formula, space group, method, remark, result
amorphous Ge64Ti36 oxide, -, ML-r²SCAN+rVV10, a learned potential made the glass, modulus of elasticity 59 GPa
cubic Rb2Te(111)/tetragonal ZnIn2Se4(100), -, ML-r²SCAN+rVV10 with HSE06 band edges, -, valence-band offset (Rb2Te minus ZnIn2Se4) 1.7 eV
cubic LaRh2(110) deposited on hexagonal ZnO(10-10), -, ML-r²SCAN+rVV10, this method failed a lab check, W_sep 2.3 J m-2
Mn2Al6In12Ir6Au3, C2, ML-DFT (r2SCAN), -, compression modulus 116 GPa